Machine-learning estimates (not calculations).

ML-r2SCAN run on Nb2C (P312) (remark: without LO-TO splitting) finished: highest phonon wavenumber at q = 0 (without LO–TO splitting) = 649 cm-1
ML-r2SCAN run on Sc3Ir2Rh (P4/mmm) finished: heat of formation = -1.1 eV atom⁻¹
ML-r²SCAN with HSE06 band edges run on YB2 contact on InGaAs2(110) (remark: this method failed a lab check) finished: Schottky barrier Φn = -0.1 eV
ML-HSE06 + SOC run on GaAs1−xPx (x = 0.625)/Si1−xGex (x = 0.5625) heterojunction (substrate: GaAs0.25P0.75(110)) (remark: this method failed a lab check) finished: conduction band offset Ec(Si0.4375Ge0.5625) − Ec(GaAs0.375P0.625) = -0.5 eV
an ML model of a dielectric-dependent hybrid + SOC run on BaTiO3/BaxCa1−xTiO3 (x = 0.5) heterojunction (substrate: YInO3(001)) (remark: this method failed a lab check) finished: valence band offset Ev(BaTiO3) − Ev(Ba0.5Ca0.5TiO3) = 0.1 eV
ML-r2SCAN run on K2CuP (Cmcm) finished: me* = 0.4 m₀
ML-r²SCAN+rVV10 run on ZrNi3(0001) [P63/mmc]/MgTe2O5(001) [Pbcn] interface (remark: this method failed a lab check) finished: work of separation (WoS) = 2.1 J m-2
ML-PBEsol run on YSc5Ga7Cu10 (114) surface (Pmmm) finished: vacuum work function = 4.1 eV